Approximate values from a learned model for known or invented materials

We ran ML-r2SCAN and r2SCAN+rVV10 on monoclinic BaSb2O4 (C2/m, no. 12) and found that its static dielectric constant is 14.4.